Surrogate-model predictions

According to ML-r2SCAN+rVV10, the interface between Ag(111) and BeAl2O4(101) (remark: this method failed a lab check: a work of adhesion's change between two substrates) has a work of separation of 0.81 J m-2.
At the ML-r2SCAN+rVV10 level, the hexagonal Hf5Ge3(10-10)/hexagonal Cd(0001) interface shows a work of separation of 2.55 J m-2.
According to ML-r2SCAN+rVV10, the interface between Sr(001) and diamond-type C(110) (remark: this method failed its lab check) has a work of separation of 2.23 J m-2.
At the ML-r2SCAN+rVV10 level, R-3m Y2C(10-14) on Fd-3m HfMo2(110) shows a work of separation of 2.93 J m-2.
According to ML-r2SCAN+rVV10, the cubic Ge(100)/cubic MgS(100) interface has a work of separation of 0.51 J m-2.
At the ML-r2SCAN+rVV10 level, the orthorhombic Y4C5(100)/rhombohedral Ge4As2Te7(0001) interface (remark: this method failed a lab check: work of separation) shows a work of separation of 1.18 J m-2.
According to ML-r2SCAN+rVV10, I-4 Zr3Te(100) on I41/a BaMoO4(001) (remark: this method failed a lab check: work of separation) has a work of separation of 1.9 J m-2.
At the ML-r2SCAN+rVV10 level, the interface between CuZn(110) and Ta-terminated Ta2N(10−11) (remark: this method has passed no lab check, and failed one on pairs that react) shows a work of separation of 3.83 J m-2.
According to ML-r2SCAN+rVV10, the cubic BaMoO3(110)/cubic Mo3Si(110) interface has a work of separation of 2.48 J m-2.
At the ML-r2SCAN+rVV10 level, the α-V2C(110)/SiO2(001) [I-42d] interface (remark: this method failed a lab check: work of separation) shows a work of separation of 3.28 J m-2.
At the ML-r2SCAN+rVV10 level, Pm-3m CsCl(100) on Pm-3m BaSnO3(100) shows a work of separation of 0.61 J m-2.
At the ML-r2SCAN+rVV10 level, the orthorhombic PtF4(010)/monoclinic Ta2O5(110) interface shows a work of separation of 0.89 J m-2.
At the ML-r2SCAN+rVV10 level, the interface between Pb(001) and N-terminated Ta2N(11−21) (remark: this method has passed no lab check, and failed one on pairs that react) shows a work of separation of 0.96 J m-2.
According to ML-r2SCAN+rVV10, P-6m2 MoC(10-10) on Pm-3m LaMg(100) has a work of separation of 4.1 J m-2.
At the ML-r2SCAN+rVV10 level, I4/mcm Fe2B(001) on Cmcm TiSi2(021) shows a work of separation of 3.95 J m-2.
At the ML-r2SCAN+rVV10 level, the tetragonal Pd4Se(100)/cubic HoTl(110) interface shows a work of separation of 3.56 J m-2.
According to ML-r2SCAN+rVV10, the orthorhombic SrNbO3(010)/hexagonal CuAlO2(10-10) interface (remark: this method failed a lab check: work of separation) has a work of separation of 1.15 J m-2.
At the ML-r2SCAN+rVV10 level, I4/mcm Mo2B(001) on P63/mmc Hf(0001) shows a work of separation of 4.97 J m-2.
At the ML-r2SCAN+rVV10 level, the cubic TmMg(110)/zinc-blende AlSb(110) interface (remark: this method failed a lab check: work of separation) shows a work of separation of 1.82 J m-2.
At the ML-r2SCAN+rVV10 level, the interface between Ir(001) and BaO-terminated BaSnO3(001) (remark: this method failed a lab check: a work of adhesion's change between two substrates) shows a work of separation of 1.02 J m-2.
At the ML-r2SCAN+rVV10 level, Fd-3m ZrMo2(111) on Fm-3m VN(100) shows a work of separation of 3.53 J m-2.
According to ML-r2SCAN+rVV10, the interface between Al(001) and rutile-type SiO2(100) (remark: this method failed a lab check: a work of adhesion's change between two substrates) has a work of separation of 0.36 J m-2.
At the ML-r2SCAN+rVV10 level, the cubic LaMg(110)/trigonal ThCu2P2(10-11) interface (remark: this method failed a lab check: work of separation) shows a work of separation of 1.59 J m-2.
According to ML-r2SCAN+rVV10, the cubic InSb(110)/rhombohedral CaCN2(01-12) interface has a work of separation of 0.3 J m-2.
According to ML-r2SCAN+rVV10, the cubic BaMoO3(110)/CsCl-type TbZn(110) interface has a work of separation of 2.17 J m-2.
According to ML-r2SCAN+rVV10, the orthorhombic OsP2(001)/cubic BeS(110) interface has a work of separation of 1.23 J m-2.
According to ML-r2SCAN+rVV10, the orthorhombic Sr2PdO3(001)/cubic AlP(110) interface has a work of separation of 1.01 J m-2.
According to ML-r2SCAN+rVV10, the anti-ThCr2Si2-type Gd2BiO2(001)/rhombohedral Ca2AsI(10-14) interface (remark: this method failed a lab check: work of separation) has a work of separation of 0.89 J m-2.
According to ML-r2SCAN+rVV10, the B2 HoRh(110)/γ′-Cu3Al(100) interface has a work of separation of 2.91 J m-2.
According to ML-r2SCAN+rVV10, the tetragonal XeIF7(001)/orthorhombic Na2S5(011) interface has a work of separation of 0.39 J m-2.
According to ML-r2SCAN+rVV10, the B2 PrMg(111)/trigonal TiSe2(0001) interface has a work of separation of 1.96 J m-2.
According to ML-r2SCAN+rVV10, the 6H SiC(0001)B/rhombohedral MoS2(0001) interface has a work of separation of 0.64 J m-2.